Compound & Symmetry & System & Functional & Remark & Result \\
\hline
ZrSi2-type HfGe$_{2}$(021)/tetragonal MgF$_{2}$(110) interface & - & - & ML-r²SCAN+rVV10 & this method failed a lab check & work of separation 0.45 J/m² \\
BiPTa$_{7}$ & Pmmn, orthorhombic & - & ML-r²SCAN+rVV10 & - & plasma frequency 2.93 eV \\
BiGa$_{2}$Pt$_{18}$SbSn$_{2}$ & Pmmm, orthorhombic & - & ML-r2SCAN meta-GGA & - & plasma frequency 2.30 eV \\
tetragonal Mo$_{2}$B(101)/cubic ZnGa$_{2}$O$_{4}$(110) interface & - & - & ML-r²SCAN+rVV10 & this method failed a lab check & work of separation 2.44 J/m² \\
BL TaCoTe$_{4}$ & - & - & ML-r²SCAN+rVV10 & this method failed a lab check & work of separation 0.357 J/m² \\
Sc$_{0.8}$Nd$_{0.2}$O$_{1.29}$N$_{0.14}$–GaN interface & - & - & ML-r²SCAN with hybrid band edges & a learned potential made the glass; this method failed a lab check; 4f levels left out & electron barrier 1.53 eV \\
Sb (antimony) & R$\bar{3}$m, rhombohedral & dilute Al solute & ML-r²SCAN+rVV10 & - & heat of solution from its element 0.34 eV \\
In$_{3}$Ru & P4$_{2}$/mnm, tetragonal & Mg$_{\mathrm{i}}$, under the most favorable growth conditions for the defect & ML-r²SCAN with HSE06 band edges & further charges may be stable & formation energy with Fermi level in mid gap 1.64 eV \\
Mo-ended SrMoO$_{3}$(001) (cubic perovskite type)/Ag(111) interface & - & - & ML-r²SCAN+rVV10 & this method failed a lab check & work of separation 1.26 J/m² \\
ZnCN$_{2}$ (zinc cyanamide) & I$\bar{4}$2d, tetragonal & H$_{\mathrm{i}}$, under the most favorable growth conditions for the defect & ML-r²SCAN with HSE06 band edges & further charges may be stable & formation energy with Fermi level in mid gap 1.79 eV \\
Li4Ca3Sb4 & Immm & - & ML-r²SCAN+rVV10 & - & formation energy -0.97 eV/atom \\
K2ZnZrSe3S & Cm & - & ML-r²SCAN+rVV10 & - & mean lattice thermal conductivity with one isotope of each element at 300 K by the Boltzmann equation in r2SCAN 1.50 W/(m K) \\
LaRh$_{6}$Zr$_{4}$ & P$\bar{6}$m2, hexagonal & - & ML-r2SCAN meta-GGA & - & shear modulus 43.1 GPa \\
monoclinic B$_{2}$O$_{3}$(100)/zinc-blende ZnTe(100) heterojunction & - & - & ML-r²SCAN+rVV10 with HSE06 band edges & - & valence offset (film less substrate) -4.53 eV \\
amorphous germanium aluminum lanthanum oxide (Al/(Ge+Al+La) = 0.33, La/(Ge+Al+La) = 0.18) & - & - & an ML model of a learned potential & - & density 3.97 g/cm³ \\
Dy$_{0.9}$Sr$_{0.1}$O$_{1.45}$–GaN interface & - & - & ML-r²SCAN with hybrid band edges & a learned potential made the glass; this method failed a lab check; 4f levels left out & electron barrier 1.33 eV \\
Ti2V2C3 & C2/m & (001) surface & ML-r2SCAN meta-GGA & - & work function 3.70 eV \\
LiRbMo3O10 & P-1 & (001) surface, from the bulk band edges & ML-HSE06 hybrid DFT & - & ionization potential 7.76 eV \\
monoclinic Sc$_{2}$Si$_{2}$O$_{7}$(110)/hexagonal Tc(0001) interface & - & - & ML-r²SCAN+rVV10 & this method failed a lab check & work of separation 1.56 J/m² \\
C$_{7}$CuY$_{8}$ & P4$_{3}$32, cubic & - & ML-r2SCAN meta-GGA & - & estimated band gap 0.00 eV \\
Ta$_{0.6}$Ga$_{0.4}$O$_{2.1}$–SiGe$_{3}$ interface & - & - & ML-r²SCAN with hybrid band edges & a learned potential made the glass; this method failed a lab check & electron barrier 1.46 eV \\
Ga₈MnY₃Ge₂C₄ & Pmm2 & - & ML-r2SCAN meta-GGA & - & estimated band gap 0.00 eV \\
amorphous silicon aluminum magnesium oxide (Si$_{0.78}$Al$_{0.19}$Mg$_{0.03}$O$_{1.875}$) & - & - & an ML model of a learned potential & - & density 2.27 g/cm³ \\
BaCdS$_{4}$Si & Ama2, orthorhombic & - & ML-r²SCAN+rVV10 & - & static dielectric constant 8.8 \\